Learned estimates of DFT results for possibly hypothetical materials (not calculations).

Calculations on K2CsInSb2 (space group Cmce) with ML-HSE06 yield a predicted least direct gap of 1.20 eV.

With ML-HSE06, we obtain for Tb4InSbS9 (space group Aea2, orthorhombic) (remark: 4f levels left out) a predicted least direct gap of 2.99 eV.

With ML-HSE06, we obtain for B2H8NI (space group P21/m, monoclinic) a predicted least direct gap of 6.10 eV.

With ML-r2SCAN, we obtain for LaHf3N5 (space group P21/m, monoclinic) a predicted least direct gap of 0.77 eV.

Calculations on K2SrAsAl5O12 (space group P21) with ML-r2SCAN yield a predicted least direct gap of 4.31 eV.

Calculations on SnTiF6 (space group C2/m) with ML-HSE06 yield a predicted least direct gap of 3.93 eV.

Calculations on C16H12FIO3S (space group P-1, triclinic) with ML-r2SCAN+rVV10 yield a predicted least direct gap of 3.44 eV.

Calculations on CsY2AsS2 (space group P-3m1, trigonal) with ML-r2SCANh yield a predicted least direct gap of 2.12 eV.

Calculations on LiErHf2O6 (space group Pmn21) with ML-r2SCAN (remark: 4f levels left out) yield a predicted least direct gap of 5.40 eV.

With ML-HSE06, we obtain for YAu3S3 (space group Im-3, cubic) a predicted least direct gap of 2.15 eV.

With ML-HSE06, we obtain for Mo3Te4Se2 (space group P3m1, trigonal) a predicted least direct gap of 0.75 eV.

With ML-r2SCAN, we obtain for SrSc2IrSiO8 (space group P-1, triclinic) a predicted least direct gap of 0.46 eV.

With ML-r2SCAN, we obtain for YWN3 (space group R3m, rhombohedral) a predicted least direct gap of 1.89 eV.

Calculations on PdSe2O7 (space group Pa-3, cubic) with ML-r2SCAN yield a predicted least direct gap of 1.36 eV.

Calculations on MgNiSnO4 (space group P21/c) with ML-r2SCAN+U yield a predicted least direct gap of 2.43 eV.

Calculations on Fr3Cu2I5 (space group Pnma, orthorhombic) with ML-r2SCAN+rVV10 yield a predicted least direct gap of 2.63 eV.

Calculations on Sc10As4S25 (space group I-4) with ML-r2SCAN+U yield a predicted least direct gap of 1.45 eV.

With ML-HSE06, we obtain for NaCaMgTlW2O10 (space group C2/m, monoclinic) a predicted least direct gap of 4.12 eV.

With ML-HSE06, we obtain for BaNa3Co3SiO8 (space group R-3m, rhombohedral) a predicted least direct gap of 3.55 eV.

With ML-r2SCAN+U, we obtain for Sr6Fe2Co3O14 (space group P-1, triclinic) a predicted least direct gap of 0.73 eV.

Calculations on Fr2LiVCl6 (space group Fm-3m, cubic) with ML-r2SCAN+U+rVV10 yield a predicted least direct gap of 1.51 eV.

Calculations on Cs4RuO4 (space group C2/m, monoclinic) with ML-r2SCAN yield a predicted least direct gap of 0.78 eV.

With ML-HSE06, we obtain for In6ReO12 (space group R-3, rhombohedral) a predicted least direct gap of 1.66 eV.

Calculations on tellurium disulfide (space group C2, monoclinic) with ML-r2SCAN+rVV10 yield a predicted least direct gap of 1.61 eV.